Approximate values from a learned model for real and hypothetical materials (not simulated directly).

amorphous Al72W17S11 oxide
functional: ML-r2SCAN+rVV10
remark: a learned potential made the glass
Young's modulus (Y): 97 GPa

melt-quenched amorphous Nb₂O₅-SiO₂-La₂O₃ (41.3 mol% SiO₂ and 15.9 mol% La₂O₃, balance Nb₂O₅)
functional: ML-r2SCAN+rVV10
remark: a learned potential made the glass
Young's modulus (Y): 68 GPa

a-Co₃₈Cr₃₁Zr₃₁
functional: ML-r2SCAN meta-GGA
remark: a learned potential made the glass; the modulus is about 15% above a fully relaxed glass's
Young's modulus (Y): 101 GPa

melt-quenched amorphous Al₁₇H₁₇Hf₁₃Zn₅₃ (density 1.830 g/cm³)
functional: ML-r2SCAN+rVV10
remark: a learned potential made the glass
Young's modulus (Y): 82 GPa

melt-quenched amorphous B₆₂N₁₇O₉Si₁₂ (density 2.915 g/cm³)
functional: ML-r2SCAN+rVV10
remark: a learned potential made the glass
Young's modulus (Y): 361 GPa

melt-quenched amorphous Al₁₉B₈₁ (density 2.381 g/cm³)
functional: ML-r2SCAN+rVV10
remark: a learned potential made the glass
Young's modulus (Y): 260 GPa

melt-quenched amorphous Hf₀.₅₄Zr₀.₄₆O₂
functional: ML-r2SCAN+rVV10
remark: a learned potential made the glass
Young's modulus (Y): 146 GPa

amorphous Te58Nb32Si10 oxide
functional: ML-r2SCAN+rVV10
remark: a learned potential made the glass
Young's modulus (Y): 55 GPa

melt-quenched amorphous B₃₆H₁₆Mo₄Ni₄₄ (density 2.004 g/cm³)
functional: ML-r2SCAN+rVV10
remark: a learned potential made the glass
Young's modulus (Y): 163 GPa

amorphous Pb42Si31B23Hf4 oxide
functional: ML-r2SCAN+rVV10
remark: a learned potential made the glass
Young's modulus (Y): 41.4 GPa

melt-quenched amorphous SiO₂-BaO-HfO₂ (36 mol% BaO and 28 mol% HfO₂, balance SiO₂)
functional: ML-r2SCAN+rVV10
remark: a learned potential made the glass
Young's modulus (Y): 64 GPa

amorphous Fe58Lu19Sc12Hf11 oxide
functional: ML-r2SCAN+rVV10
remark: a learned potential made the glass
Young's modulus (Y): 112 GPa

a-Hf₆₆Pd₄Ti₁₀Zr₂₀
functional: ML-r2SCAN meta-GGA
remark: a learned potential made the glass; the modulus is about 15% above a fully relaxed glass's
Young's modulus (Y): 80 GPa

melt-quenched amorphous SiO₂-SrO-Ga₂O₃ (19.5 mol% SrO and 8.1 mol% Ga₂O₃, balance SiO₂)
functional: ML-r2SCAN+rVV10
remark: a learned potential made the glass
Young's modulus (Y): 63 GPa

melt-quenched amorphous C₆₇N₁₀Y₂₃ (density 3.260 g/cm³)
functional: ML-r2SCAN+rVV10
remark: a learned potential made the glass
Young's modulus (Y): 383 GPa

melt-quenched amorphous La₀.₅Si₀.₂₄Ba₀.₂₁Sr₀.₀₅OxNy (N/(N+O) = 0.12)
functional: ML-r2SCAN+rVV10
remark: a learned potential made the glass
Young's modulus (Y): 67 GPa

melt-quenched amorphous GeO₂-PbO (29 mol% PbO, balance GeO₂)
functional: ML-r2SCAN+rVV10
remark: a learned potential made the glass
Young's modulus (Y): 42.1 GPa

melt-quenched amorphous In₂O₃-GeO₂-SnO₂-SiO₂ (30 mol% SnO₂, 25 mol% In₂O₃ and 13.7 mol% SiO₂, balance GeO₂)
functional: ML-r2SCAN+rVV10
remark: a learned potential made the glass
Young's modulus (Y): 97 GPa

amorphous Si41H11N48 at 2.516 g/cm³
functional: ML-r2SCAN+rVV10
remark: a learned potential made the glass
Young's modulus (Y): 183 GPa

melt-quenched amorphous Si₀.₅₂Y₀.₄₈OxNy (N/(N+O) = 0.38)
functional: ML-r2SCAN+rVV10
remark: a learned potential made the glass
Young's modulus (Y): 122 GPa

amorphous Si63N22H15 at 2.090 g/cm³
functional: ML-r2SCAN+rVV10
remark: a learned potential made the glass
Young's modulus (Y): 95 GPa

melt-quenched amorphous Zr₀.₅₂Mg₀.₂₅W₀.₂₃OxNy (N/(N+O) = 0.05)
functional: ML-r2SCAN+rVV10
remark: a learned potential made the glass
Young's modulus (Y): 106 GPa

amorphous Te76Ge24 oxide
functional: ML-r2SCAN+rVV10
remark: a learned potential made the glass
Young's modulus (Y): 48.5 GPa

melt-quenched amorphous Al₂O₃-La₂O₃-HfO₂ (21.4 mol% HfO₂ and 19.6 mol% La₂O₃, balance Al₂O₃)
functional: ML-r2SCAN+rVV10
remark: a learned potential made the glass
Young's modulus (Y): 120 GPa

amorphous Si59Co21Ba20 oxynitride with 72% N
functional: ML-r2SCAN+rVV10
remark: a learned potential made the glass
Young's modulus (Y): 111 GPa

melt-quenched amorphous N₃₆Ti₆₄ (density 2.637 g/cm³)
functional: ML-r2SCAN+rVV10
remark: a learned potential made the glass
Young's modulus (Y): 238 GPa

melt-quenched amorphous Ge₃₄S₄₆Te₂₀
functional: ML-r2SCAN+rVV10
remark: a learned potential made the glass
Young's modulus (Y): 19.8 GPa

melt-quenched amorphous Sr₀.₅₂Ba₀.₄₈O
functional: ML-r2SCAN+rVV10
remark: a learned potential made the glass
Young's modulus (Y): 41.3 GPa

amorphous Nb85Si8Al7 oxide
functional: ML-r2SCAN+rVV10
remark: a learned potential made the glass
Young's modulus (Y): 65 GPa

melt-quenched amorphous Al₀.₄₃Hf₀.₂Zr₀.₂₁Si₀.₁₆OxNy (N/(N+O) = 0.4)
functional: ML-r2SCAN+rVV10
remark: a learned potential made the glass
Young's modulus (Y): 159 GPa

melt-quenched amorphous As₃Se₈₀Sn₁₀Te₇
functional: ML-r2SCAN+rVV10
remark: a learned potential made the glass
Young's modulus (Y): 14.0 GPa

a-B₁₅Co₆₈Fe₁₁Sc₆
functional: ML-r2SCAN meta-GGA
remark: a learned potential made the glass; the modulus is about 15% above a fully relaxed glass's
Young's modulus (Y): 157 GPa